Estimated by a model fitted to DFT

crystal; symmetry; case; functional; result
polar orthorhombic HfO2; Pca21, orthorhombic; (I_O + Mg_Hf) complex; estimated HSE06 hybrid DFT; binding energy (positive if they attract) (I_O(-1) + Mg_Hf(-2) → I_O–Mg_Hf(-3)) 0.62 eV
Al1 N1; -; (As_N + Ti_Al) complex; ML-estimated HSE06 hybrid DFT; binding energy (positive if they attract) (between neutral defects) 0.49 eV
zinc blende SiC; -; (Cl_C + Sn_C) complex; surrogate HSE06 hybrid DFT; binding energy (positive if they attract) (Cl_C(+3) + Sn_C(0) → Cl_C–Sn_C(+3)) 0.03 eV
Si; -; (Se_Si + Mn_i) complex; surrogate HSE06 hybrid DFT; binding energy (positive if they attract) (Se_Si(+1) + Mn_i(+1) → Se_Si–Mn_i(+2)) 0.42 eV
theta-Al2O3; -; (N_O + Mn_i) complex; surrogate HSE06 hybrid DFT; binding energy (positive if they attract) (N_O(-1) + Mn_i(+1) → N_O–Mn_i(0)) 1.37 eV
monoclinic ZrO2; P21/c; In on Zr's site next to Sc on Zr's site; ML-predicted HSE06 hybrid DFT; binding energy (positive if they attract) (In_Zr(-1) + Sc_Zr(-1) → In_Zr–Sc_Zr(-2)) -0.14 eV